Values estimated by a neural network for real and hypothetical materials (not calculations):

When O8PdSc4 [Cmmm] is calculated with ML-r²SCAN+U, the shear modulus is 68 GPa.
We ran ML-r2SCAN on BaScGa [I4/mmm] and found that its shear modulus is 17.6 GPa.